Within ML-HSE06, the (201) surface of RaAuSeF (Cmme) (from the bulk band edges) is found to have an ionization energy of 4.57 eV.

A (11-20)-oriented surface of SnCuSm3S7 (#173) (from the bulk band edges) was studied in ML-r2SCAN (remark: 4f levels left out), where its ionization energy equals 4.50 eV.